Compound	Space group	Case	Functional	Remark	Result
tetragonal Rb2NaYBr6	No. 140	-	ML-r²SCAN+rVV10	-	m_h 2.29 mₑ
BaSrBiN2	Pmmm	(102) surface	an ML model of the study of adsorption in HSE06+D4 (starting from r²SCAN's structures)	-	energy change on hydrogen adsorption using the HSE06 hybrid functional with Grimme's D4 dispersion -0.57 eV
In0.9375Ga0.0625As/In0.875Al0.125As0.5P0.5 on GaAs(001)	-	-	ML-HSE06 + spin-orbit coupling	this method failed a lab check	E_c(In0.875Al0.125As0.5P0.5) - E_c(In0.9375Ga0.0625As) 0.42 eV
LaPd3 on Ge(001)	-	-	ML-r²SCAN	-	interface energy per unit area -0.02 J m⁻²
amorphous Si58Sc32La10 oxide	-	-	ML-r²SCAN	a learned potential made the glass	predicted energy gap including band tails 4.35 eV
monoclinic RaSr2(O2)3	No. 15	(010) surface	ML-GGA-PBEsol	-	ionization energy 3.73 eV
monoclinic barium gallate	No. 14	-	ML-r²SCAN	-	m_h 12.7 mₑ
monoclinic ZrTe2O8	No. 13	-	ML-HSE06	-	predicted band-gap energy 3.67 eV
Pm-3m Ni3Ge(100) on Pnnm OsSb2(010)	-	-	ML-r²SCAN+rVV10	this method failed a lab check	interfacial work of separation 2.93 J m⁻²
a-Ge–Ti–O–N (24.8 at.% Ge, 12.2 at.% Ti, 40.9 at.% O and 22 at.% N)	-	-	an ML model of a learned potential	-	mass density (ρ) 4.07 g/cm³
HfNI homobilayer (parent space group 59)	-	-	ML-r²SCAN+rVV10	this method failed a lab check	work of adhesion 0.277 J m⁻²
InY3N4	Cm	-	ML-HSE06	-	optical permittivity ε_opt 6.00
a-GaSeS (atomic ratio Ga:Se:S = 13:32:55)	-	-	ML-r²SCAN+rVV10	a learned potential made the glass	mass density (ρ) 3.16 g/cm³
monoclinic Ca3Ni2In3	No. 12	(130) surface	ML-r²SCAN	-	vacuum work function 3.28 eV
Al host with Y solute at T = 450 K	-	-	ML-r²SCAN	-	grain boundary segregation free energy -0.95 eV
bilayer ZrTiS4	-	-	ML-r²SCAN+rVV10	this method failed a lab check	work of adhesion 0.296 J m⁻²
MnIr(110)/SrTiO3(100) interface	-	-	ML-r²SCAN+rVV10 with HSE06 band edges	this method failed a lab check	Schottky barrier to the conduction band 0.44 eV
junction between AlP and In0.125Al0.875As0.9375Sb0.0625, strained to Al0.25Ga0.75As (001)	-	-	ML-HSE06 + spin-orbit coupling	this method failed a lab check	E_c(In0.125Al0.875As0.9375Sb0.0625) - E_c(AlP) 0.47 eV
tetragonal Cd2GeZrN4	No. 82	-	ML-r²SCAN	-	κ_L (avg., isotopically pure, 300 K, r2SCAN-BTE) 19.8 W/(m K)
cubic Al26BP27	No. 216	B_P	ML-r²SCAN+rVV10 with HSE06 band edges	further charges may be stable	(0/-) thermodynamic transition level above the valence band edge 0.64 eV
amorphous Ti59Al27Ta9Si5 oxide	-	-	an ML model of a learned potential	-	mass density (ρ) 4.27 g/cm³
triclinic Ag2CdZn3Ga2S8	No. 1	Al_Zn	ML-HSE06	further charges may be stable	(+/0) thermodynamic transition level above the valence band edge 2.67 eV
Al3InAsP3	P-43m	interstitial Al	ML-HSE06	further charges may be stable	(+/0) thermodynamic transition level above the valence band edge 2.13 eV
Mo(111)/monolayer BiOCl junction	-	-	ML-r²SCAN+rVV10 with HSE06 band edges	this method failed a lab check	Schottky barrier to the conduction band -0.55 eV
amorphous Co45Ge29Y20Hf6 oxide	-	-	ML-r²SCAN+rVV10	a learned potential made the glass	mass density (ρ) 5.42 g/cm³
cubic indium monosulfide	No. 225	In/S site exchange, charge: 0	ML-r²SCAN+rVV10	-	site-exchange energy for two neighboring atoms 2.23 eV
tetragonal Mn5In2Si	No. 139	(110) surface	ML-r²SCAN	-	vacuum work function 4.17 eV
a-Si20.8Sn8.5B4.8O65.9	-	-	ML-r²SCAN with HSE06's shift	a learned potential made the glass; this method failed a lab check	predicted Tauc gap energy E_T 4.52 eV
monoclinic Sr2UNpS6	No. 14	-	ML-r²SCAN	-	clamped-ion permittivity ε_∞ computed with the r2SCAN functional 7.49
a-Sc19.8Hf16.8O63.4	-	-	ML-r²SCAN+rVV10	a learned potential made the glass	modulus of elasticity 144 GPa
amorphous Zn74Ga14Sn12 oxide	-	-	ML-r²SCAN+rVV10	a learned potential made the glass	energy of formation ΔE_f -1.66 eV per atom
a-ZnGeTeSe (atomic ratio Zn:Ge:Te:Se = 8:32:45:15)	-	-	ML-r²SCAN+rVV10	a learned potential made the glass	energy of formation ΔE_f -0.06 eV per atom